Surrogate-model predictions for materials that may not exist:

BaCaY2F10 (Cmc21) / an ML model of an optimally tuned hybrid with spin-orbit coupling / estimated energy gap: 11.26 eV
AgNbO3/CaSn0.25Hf0.75O3 interface grown on PrScO3(001) / an ML model of a dielectric-dependent hybrid with spin–orbit coupling (remark: this method failed a lab check) / valence band step from CaHf0.75Sn0.25O3 to AgNbO3: 1.34 eV
MgSr2BaO4 (Cmmm, No. 65), carriers: both / ML-HSE06 with spin-orbit coupling where it matters, averaged at 300 K, over all directions / HSE06 mean hole effective mass m_h*: 1.47 m₀
VCsN2 (Fd-3m, No. 227) / ML-r²SCAN, quasi-harmonic to first order / direction-averaged linear expansion coefficient α_L(300 K) computed with the r2SCAN functional: 2.7 ppm/K
C14H10LiN5O3S2 (P2/c, No. 13) / ML-HSE06 / estimated energy gap: 2.80 eV
SnAg2Se2S (Cmc21, No. 36), F at the Se position, at the allowed chemical potentials that minimize its formation energy / ML-r²SCAN+rVV10 with HSE06 band edges (remark: further charges may be stable) / defect formation energy E^f for a mid-gap Fermi level: 0.95 eV
Ga2Cd2Y2As2Se5 (C2/c, No. 15) / ML-HSE06, on the structure from r²SCAN+rVV10 / high-frequency dielectric constant (HSE06): 7.97
Pt7YP2 (P-31m, No. 162) / ML-r2SCAN / free-carrier plasma frequency: 3.98 eV
Hf in Rh at 500 K / ML-r2SCAN / intergranular segregation free energy: -0.37 eV
KNH2SeO3 (P21/c, No. 14) / ML-r2SCAN / estimated energy gap: 4.65 eV
V3Pd–ZnSe(001) interface / ML-r²SCAN with HSE06 band edges (remark: this method failed a lab check) / n-SBH: 1.30 eV
BAsO4 (P21), (201) surface / ML-r²SCAN+rVV10 / surface formation energy: 0.65 J/m^2
Na4Ga3Ge3O13Li (R3c, No. 161) / ML-r2SCAN / shear modulus μ: 22.8 GPa
Ga4Zn4Al3Be10P3 (Pmm2, No. 25) / ML-r2SCAN / incompressibility: 91 GPa
AlZn2Rh (I-4m2, No. 119) / ML-r2SCAN / free-carrier plasma frequency: 5.56 eV
amorphous Si56Al32Zr12 oxynitride with 50% N / ML-r²SCAN+rVV10 (remark: a learned potential made the glass) / Young modulus: 168 GPa